Estimates for ideal, clean interfaces

Pm-3m Ni3Si(110) on Fd-3m ZnGa2O4(110) | surrogate r2SCAN+rVV10 (remark: this method failed a lab check: work of separation) | work per unit area to separate the interface into two free surfaces 1.97 J m⁻²
AgBr(111) [Fm3̄m]/Be₂C(111) [Fm3̄m] stack | surrogate r2SCAN+rVV10 | work per unit area to separate the interface into two free surfaces 0.69 J m⁻²
GdNbO₄(010) [C2/c]/AlN(112̄0) [P6₃mc] stack | surrogate r2SCAN+rVV10 | work per unit area to separate the interface into two free surfaces 2.92 J m⁻²
YSi₂(101̄1) [P6/mmm]/SrRuO₃(100) [Pnma] stack | surrogate r2SCAN+rVV10 | work per unit area to separate the interface into two free surfaces 2.18 J m⁻²
ZrTe₂(0001) [P3̄m1]/Li₃N(101̄0) [P6/mmm] stack | surrogate r2SCAN+rVV10 (remark: this method failed a lab check: work of separation) | work per unit area to separate the interface into two free surfaces 0.57 J m⁻²
ZnSnF₆(011̄2) [R3̄]/RbTmS₂(101̄4) [R3̄m] stack | surrogate r2SCAN+rVV10 | work per unit area to separate the interface into two free surfaces 0.62 J m⁻²
NiSb₂(010) [Pnnm]/LaAlO₃(101̄4) [R3̄c] stack | surrogate r2SCAN+rVV10 (remark: this method failed a lab check: work of separation) | work per unit area to separate the interface into two free surfaces 0.86 J m⁻²
CaWO₄(001) [I4₁/a]/Ga₂O₃(011̄2) [R3̄c] stack | surrogate r2SCAN+rVV10 | work per unit area to separate the interface into two free surfaces 1.66 J m⁻²
TaRu(111) [P4/mmm]/LiAlSi(100) [F4̄3m] stack | surrogate r2SCAN+rVV10 (remark: this method failed a lab check: work of separation) | work per unit area to separate the interface into two free surfaces 4.07 J m⁻²
Cr(110) [Im3̄m]/ZnRh₂O₄(110) [Fd3̄m] stack | surrogate r2SCAN+rVV10 (remark: this method failed a lab check: work of separation) | work per unit area to separate the interface into two free surfaces 4.63 J m⁻²
Cu₂HgSiSe₄(010) [Pmn2₁]/Ag₃PSe₄(010) [Pmn2₁] stack | surrogate r2SCAN+rVV10 | work per unit area to separate the interface into two free surfaces 0.48 J m⁻²
NiSi(001) [Pnma]/CrO₂(100) [P4₂/mnm] stack | surrogate r2SCAN+rVV10 | work per unit area to separate the interface into two free surfaces 2.38 J m⁻²
AlTaO₄(001) [Pbcn]/NaRhO₂(0001) [R3̄m] stack | surrogate r2SCAN+rVV10 | work per unit area to separate the interface into two free surfaces 0.97 J m⁻²
TiGa₃(101) [I4/mmm]/Al(100) [Fm3̄m] stack | surrogate r2SCAN+rVV10 | work per unit area to separate the interface into two free surfaces 2.29 J m⁻²
P6222 TaGe2(10-11) on Fm-3m Ag(110) | surrogate r2SCAN+rVV10 | work per unit area to separate the interface into two free surfaces 1.91 J m⁻²
NbN(101̄1) [P6̄m2]/NbAs(103) [I4₁md] stack | surrogate r2SCAN+rVV10 | work per unit area to separate the interface into two free surfaces 2.91 J m⁻²
Fm-3m Cu(100) on F-43m BP(110) | surrogate r2SCAN+rVV10 (remark: this method failed a lab check: work of separation) | work per unit area to separate the interface into two free surfaces 2.38 J m⁻²
P4/mcc NbTe4(111) on Fd-3m YIr2(111) | surrogate r2SCAN+rVV10 | work per unit area to separate the interface into two free surfaces 2.49 J m⁻²
P63/mmc Ti2GaC(0001) on Fd-3m NdMg2(100) | surrogate r2SCAN+rVV10 | work per unit area to separate the interface into two free surfaces 2.84 J m⁻²
TaB(111) [Cmcm]/RuSb₂(110) [Pnnm] stack | surrogate r2SCAN+rVV10 (remark: this method failed a lab check: work of separation) | work per unit area to separate the interface into two free surfaces 2.06 J m⁻²
Cd(0001) on TaN-ended TaN(0001) (ε-TaN structure) | surrogate r2SCAN+rVV10 (remark: this method has passed no lab check, and failed one on pairs that react) | reversible work per unit area to separate the interface into two free surfaces 1.23 J m⁻²
P63/mmc Ho(0001) on Im-3m W(110) | surrogate r2SCAN+rVV10 | work per unit area to separate the interface into two free surfaces 3.67 J m⁻²
Os(0001)–Ru-terminated caesium chloride-type RuSi(111) interface | surrogate r2SCAN+rVV10 (remark: this method has passed no lab check, and failed one on pairs that react) | reversible work per unit area to separate the interface into two free surfaces 4.3 J m⁻²
P63mc CdS(11-20) on I-42d SiO2(001) | surrogate r2SCAN+rVV10 | work per unit area to separate the interface into two free surfaces 1.48 J m⁻²